Crystal  Symmetry  Method  Bulk modulus B<sub>0</sub> [GPa]
PtV<sub>3</sub>H  Pm-3m  ML-r2SCAN meta-GGA  190
Cu<sub>6</sub>Sr<sub>2</sub>Te<sub>5</sub>Cl<sub>11</sub>  Aem2  ML-r²SCAN+D4  28
Ti11FeCu11Ni5  P-1  ML-r2SCAN meta-GGA  156
ZrY<sub>3</sub>B<sub>2</sub>Se<sub>2</sub>  I4mm  ML-r2SCAN meta-GGA  97
C<sub>4</sub>H<sub>2</sub>Cl<sub>2</sub>N<sub>2</sub>  P2<sub>1</sub>/c  ML-r²SCAN+rVV10  13
Na3Sc8Nb3S16  R3m  ML-DFT (PBEsol)  71
Mg<sub>2</sub>NiY  Cmcm  ML-r2SCAN meta-GGA  60
strontium dihydroxide  Cc  ML-r²SCAN+rVV10  51